Machine-learning estimates, not calculations

When an extra, interstitial H atom paired with a H atom at an interstitial site in cubic GaAs is calculated with ML-HSE06, the complex binding energy with E_F at the conduction band's bottom is 1.01 eV.
When Nb on Ga's site next to Zn on Ga's site in In0.5Ga0.5As, with In and Ga in alternate (001) planes (the real alloy is mostly random) is calculated with ML-estimated HSE06, the binding energy of the -1 complex is 0.08 eV.
We ran ML-HSE06 on the nearest-neighbour pair of a single W atom replacing Zr and substitutional In on the Zr site in monoclinic ZrO2 and found that its binding energy for E_F pinned at mid-gap is 0.6 eV.
When the nearest-neighbour pair of the P-on-C substitution and Ga at a site normally held by C in diamond is calculated with surrogate HSE06, the Fermi-level-dependent binding energy at the valence band's top is -0.65 eV.
When Y at a site normally held by B and F occupying one As site side by side in cubic BAs [F-43m] is calculated with ML-HSE06, the binding energy associated with F_As(-2) + Y_B(0) → F_As–Y_B(-2) is 2.34 eV.
We ran ML-estimated HSE06 on Fe at an interstitial site in the first coordination shell of Zr occupying one In site in zinc-blende InP and found that its binding energy (positive if they attract) (Zr_In(+1) + Fe_i(+1) → Zr_In–Fe_i(+2)) is -0.23 eV.
We ran estimated HSE06 on the Zr_Hf substitutional defect in the first coordination shell of a single In atom replacing Hf in HfSiO4 [I41/amd] and found that its Fermi-level-dependent binding energy at mid-gap is -0.01 eV.
We ran ML-estimated HSE06 on the 1NN complex of the Si vacancy with one K atom in an interstitial position in 4H-SiC and found that its binding energy of the neutral pair is 3.84 eV.
When Mg replacing a Ge atom beside Cr substituting for Si in zinc-blende SiGe [F-43m] (an ordered alloy) is calculated with ML-HSE06, the binding energy for E_F pinned at mid-gap is 0.67 eV.
When C on O's site next to interstitial F in HfZrO4 [Pc] (an ordered alloy) is calculated with surrogate HSE06, the fixed-charge binding energy (q = 0) is 1.46 eV.
We ran estimated HSE06 on one S atom in place of a host O atom paired with the Y_Ti substitutional defect at nearest-neighbour distance in anatase TiO2 [I41/amd] and found that its defect-pair binding energy for S_O(+2) + Y_Ti(-1) → S_O–Y_Ti(+1) is 0.26 eV.
We ran estimated HSE06 on a K_i interstitial beside tin on the silicon site in α-quartz SiO2 and found that its binding energy of the pair in charge state -1 is 3.42 eV.
We ran surrogate HSE06 on Na in place of one W atom paired with a Ta_W substitution in 2H-WS2 [P63/mmc] and found that its binding energy (positive if they attract) (Na_W(-1) + Ta_W(-1) → Na_W–Ta_W(-2)) is -0.16 eV.
When the Ti-on-La substitution paired with a single O interstitial at nearest-neighbour distance in hexagonal La2O3 [P-3m1] is calculated with ML-estimated HSE06, the neutral complex dissociation energy is 1.65 eV.
When Na at a site normally held by Sr and I occupying one O site side by side in tetragonal SrTiO3 is calculated with ML-HSE06, the neutral binding energy is 3.43 eV.
When F on O's site next to La on Hf's site in monoclinic HfO2 [P21/c] is calculated with ML-HSE06, the reaction energy gain for F_O(+1) + La_Hf(-1) → F_O–La_Hf(0) is 0.56 eV.